Output of a DFT surrogate for possibly hypothetical materials:

[ML-r2SCAN+rVV10] Ir3Si4(100)/SrS(100) interface (remark: this method failed a lab check): work of separation = 1.04 J/m²
[ML-r2SCAN+rVV10] I4/mmm Ba2ZrS4(001) on Pnma ScAlO3(100) (remark: this method failed a lab check): work of separation = 0.89 J/m²
[ML-r2SCAN+rVV10] Au(100)/Cu2ZnSnS4(100) interface (remark: this method failed a lab check): work of separation = 1.30 J/m²
[ML-r2SCAN+rVV10] HfMo2(100)/ThS2(011) interface (remark: this method failed a lab check): work of separation = 2.51 J/m²
[ML-r2SCAN+rVV10] P-3m1 Ni2In3(01-11) on I4/mcm Zr2Si(001) (remark: this method failed a lab check): work of separation = 3.07 J/m²
[ML-r2SCAN+rVV10] monoclinic MoO2(010)/ErMg(110) interface (remark: this method failed a lab check): work of separation = 3.43 J/m²
[ML-r2SCAN+rVV10] TaSb2(10-1)/DyCl3(010) interface (remark: this method failed a lab check): work of separation = 0.20 J/m²
[ML-r2SCAN+rVV10] P4/mbm Nb3Si2(110) on I4/mcm Ta2B(211) (remark: this method failed a lab check): work of separation = 4.92 J/m²
[ML-r2SCAN+rVV10] CuFeO2(11-20)/cubic GeTe(100) interface, lattice match 2 (remark: this method failed a lab check): work of separation = 0.78 J/m²
[ML-r2SCAN+rVV10] AlGa3N4(010) [wurtzite (11-20)]/hexagonal BN(0001) interface (remark: this method failed a lab check): work of separation = 0.36 J/m²
[ML-r2SCAN+rVV10] Ir2P(100)/V2O5(001) interface (remark: this method failed a lab check): work of separation = 1.65 J/m²
[ML-r2SCAN+rVV10] TiRe(100)/CuInSe2(110) interface (remark: this method failed a lab check): work of separation = 2.99 J/m²
[ML-r2SCAN+rVV10] Pm-3n W(111) on P4/mmm SrNb4O6(001) (remark: this method failed a lab check): work of separation = 2.74 J/m²
[ML-r2SCAN+rVV10] Rh(100)/SnSb2Te4(0001) interface (remark: this method failed a lab check): work of separation = 2.43 J/m²
[ML-r2SCAN+rVV10] AlF3(01-12)/WSe2(0001) interface (remark: this method failed a lab check): work of separation = 0.18 J/m²
[ML-r2SCAN+rVV10] Nb2GaC(0001)/Si(110) interface (remark: this method failed a lab check): work of separation = 4.14 J/m²
[ML-r2SCAN+rVV10] BeO2H2(001)/RbSmS2(10-14) interface, lattice match 3 (remark: this method failed a lab check): work of separation = 0.63 J/m²
[ML-r2SCAN+rVV10] I4/mmm TaNi2(110) on Fd-3m MgSc2S4(110) (remark: this method failed a lab check): work of separation = 1.60 J/m²
[ML-r2SCAN+rVV10] P2/c InTaO4(010) on Cmcm ZrSi2(021) (remark: this method failed a lab check): work of separation = 1.51 J/m²
[ML-r2SCAN+rVV10] Im-3m W(110) on Fm-3m Al(110) (remark: this method failed a lab check): work of separation = 4.08 J/m²
[ML-r2SCAN+rVV10] hexagonal MoS2(0001)/HfN(100) interface (remark: this method failed a lab check): work of separation = 1.33 J/m²
[ML-r2SCAN+rVV10] Co2FeGa(100)/K2MgH4(001) interface (remark: this method failed a lab check): work of separation = 0.84 J/m²
[ML-r2SCAN+rVV10] Si3Ge(210) [diamond structure (310)]/MoSe2(0001) interface (remark: this method failed a lab check): work of separation = 0.41 J/m²
[ML-r2SCAN+rVV10] SrCO3(001)/body-centered cubic W(110) interface, lattice match 2 (remark: this method failed a lab check): work of separation = 0.89 J/m²